{"formula": "amorphous SiO2/HfO2 with an oxide layer of 50% Tb and 50% W", "xc": "ML-r2SCAN", "remark": "a learned potential made the glass; this method failed a lab check; the HfO2 is largely crystalline", "threshold shift [V]": -0.229}
{"formula": "(Sc,Sr)Ox-inserted amorphous SiO₂/HfO₂ (inserted cations: 75% Sc, 25% Sr)", "xc": "ML-r2SCAN", "remark": "a learned potential made the glass; this method failed a lab check; the HfO2 is largely crystalline", "threshold shift [V]": -0.453}
{"formula": "amorphous SiO2/HfO2 with an oxide layer of P, at 10.9×10¹⁴ cations/cm²", "xc": "ML-r2SCAN", "remark": "a learned potential made the glass; this method failed a lab check; the HfO2 is largely crystalline", "threshold shift [V]": -0.478}
{"formula": "(La,Mo)Ox-inserted amorphous SiO₂/HfO₂ (inserted cations: 75% La, 25% Mo)", "xc": "ML-r2SCAN", "remark": "a learned potential made the glass; this method failed a lab check; the HfO2 is largely crystalline", "threshold shift [V]": -0.517}